{"compound": "Ca2PdMgGe4", "space_group": "Amm2", "method": "ML-r2SCAN meta-GGA", "hyperbolic bandwidth [eV]": 0.000}